melt-quenched amorphous Te69Ge22Ga9 by ML-HSE06 hybrid DFT (remark: a learned potential made the glass) -> predicted band gap excluding tail states 1.26 eV
melt-quenched amorphous Si0.51La0.31Sc0.18O1.21N0.36 by ML-r2SCAN meta-GGA (remark: a learned potential made the glass) -> predicted bandgap with tail states 3.36 eV